Surrogate-model predictions

Q: What does ML-r2SCAN+rVV10 give for P-6m2 TaN(10-10) on I-42m Cu2ZnSiTe4(110) (remark: this method failed a lab check: work of separation)?
A: The work of separation W$_{sep}$ is 0.68 J/m^2.

Q: What does ML-r2SCAN+rVV10 give for Pd(111) deposited on Pd$_{3}$S(001)?
A: The work of separation W$_{sep}$ is 2.61 J/m^2.

Task: estimate the ML-r2SCAN+rVV10 result for Fm-3m ThN(100) on P6/mmm TaB2(10-11).
Answer: work of separation W$_{sep}$ 2.21 J/m^2

Task: estimate the ML-r2SCAN+rVV10 result for P6/mmm BaAg5(10-10) on P63/mmc Ti2AlN(10-10).
Answer: work of separation W$_{sep}$ 1.5 J/m^2

Q: What does ML-r2SCAN+rVV10 give for HfW$_{2}$(111) deposited on hexagonal NbN(10$\bar{1}$0)?
A: The work of separation W$_{sep}$ is 4.05 J/m^2.

Q: What does ML-r2SCAN+rVV10 give for P63/mmc Tm(10-10) on I-42m Cu2ZnGeSe4(001) (remark: this method failed a lab check: work of separation)?
A: The work of separation W$_{sep}$ is 2.89 J/m^2.

Q: What does ML-r2SCAN+rVV10 give for YMg(111) deposited on bcc W(111)?
A: The work of separation W$_{sep}$ is 3.54 J/m^2.

Task: estimate the ML-r2SCAN+rVV10 result for Ca(111) on Ta-ended TaN(0001) (ε-TaN structure) (remark: this method has passed no lab check, and failed one on pairs that react).
Answer: work of separation W$_{sep}$ 3.02 J/m^2